Approximate values from a learned model for known or invented materials:

Formula; Functional; Valence offset (film less substrate) [eV]
ZrCl2 (0001) with a Cu2ZnGeSe4 (103) overlayer; ML-r2SCAN+rVV10 with HSE06 band edges; -0.60
P-4m2 InGaP2(001) [zincblende (100)] on Pmn21 Cu2MgSiS4(010); ML-r2SCAN+rVV10 with HSE06 band edges; 1.01
F-43m GaAs(100) on Pm-3m BaSnO3(100); ML-r2SCAN+rVV10 with HSE06 band edges; 2.31
AlSb (111)B with a Mg2Si (110) overlayer; ML-r2SCAN+rVV10 with HSE06 band edges; 0.21
cubic ZrO2 (111) with a Rb2S5 (001) overlayer; ML-r2SCAN+rVV10 with HSE06 band edges; 1.96
SrY2O4 (101) with an AlP (110) overlayer, coincidence cell 2; ML-r2SCAN+rVV10 with HSE06 band edges; 1.89
Bi2Te2Se (0001) with a tetragonal GeO2 (100) overlayer; ML-r2SCAN+rVV10 with HSE06 band edges; -3.72
ZnO (10-10) with a BAs (110) overlayer, coincidence cell 4; ML-r2SCAN+rVV10 with HSE06 band edges; 2.35